These calculated values have been blurred a little, so none is exact

c-BN, S on N's site next to a vacancy of B
functional: approximate HSE06
-1/-2 thermodynamic level (from VBM): 3.41 eV

zinc-blende SiGe, complex of a H atom at an interstitial site and a H interstitial, an ordered alloy
functional: approximate HSE06
binding energy (positive if they attract) (Fermi level at the valence band's top): 0.95 eV

diamond, Si atom occupying a C site beside As on the C site
functional: approximate HSE06
ε(+1/-1) referenced to the valence band edge: 4.99 eV

MgO, Ca_Mg-V_Mg pair with charge -2, rock-salt
functional: approximate HSE06
hopping barrier for long-range diffusion (in all three dimensions): 1.96 eV

ZrSiO4, interstitial Al [+3], zircon-type
functional: approximate HSE06
energy barrier for diffusion (excluding formation) (along [0 0 1]): 0.7 eV

monoclinic Ga2O3, Si-on-Ga substitution as a nearest neighbour of a single Ca atom replacing Ga
functional: approximate HSE06
pair binding energy for a Fermi level at the conduction band's bottom: 0.6 eV

SrTiO3, Hf on interstitial sites in charge state +3, tetragonal, unpaired electrons: 1
functional: approximate r2SCAN
hopping barrier for long-range diffusion (in all three dimensions): 2.46 eV

monoclinic HfO2, Si_Hf-V_O pair
functional: approximate HSE06
binding energy (attraction positive) for Si_Hf(0) + v_O(+2) → Si_Hf–v_O(+2): 1.43 eV

tetragonal tin dioxide [P4₂/mnm, No. 136], interstitial vanadium diffusion, rutile, q = +4, unpaired electrons: 1
functional: approximate r²SCAN
energy barrier for migration along [0 0 1]: 0.46 eV

cubic Y2O3 [Ia-3], Hf substituting for Y beside F on the O site
functional: approximate HSE06
thermodynamic charge transition level (-1/-2) from the valence band: 5.44 eV

diamond cubic Si [Fd-3m], extra, interstitial H atom beside Au at a Si site
functional: approximate HSE06
(+1/0) level measured from the valence band maximum: 0.23 eV

LiTaO3 [R3c], F migration by the interstitial mechanism, rhombohedral, charge +1
functional: approximate r2SCAN
remark: The r2SCAN search in 80 sites also met a path whose top is at only about 2.2 eV; At the highest saddle the closed shell isn't the lowest electronic state
activation energy for migration (in all three dimensions): 2.28 eV

α-quartz SiO2, one O atom in an interstitial position adjacent to the O interstitial
functional: approximate HSE06
complex binding energy for total charge -2: 0.83 eV

zinc-blende GaAs, Te-on-As substitution and S on the As sublattice side by side
functional: approximate HSE06
remark: the host may rearrange around S_As–Te_As(0)
transition level above valence band (+2/0): 1.4 eV

zinc-blende AlAs, Be on Al's site next to a vacancy of As
functional: approximate HSE06
remark: the host may rearrange around Be_Al–v_As(-2)
position of the -1/-2 level above the VBM: 2.45 eV

SiC [P63mc], Mg migration by the interstitial mechanism, 4H, charge +2
functional: approximate HSE06
activation energy for migration (within the (0 0 1) plane): 2.73 eV